Estimates, from a fitted model

For each compound: ML-estimated low-frequency dielectric constant; ML-estimated melting point [K]
MnAgGe2O8 10, 875
Dy3Y13O24 12, 2569
DyBa2TaO6 35, 2884
K3B5SO8 5.6, 1016
Ba1.87Sr0.05Nd0.04Ce0.04MgGe2O7 9, 1763
Rb3Fe2Br6Cl3 8, 717
YGeS3 11, 1345
copper zirconate 15, 2007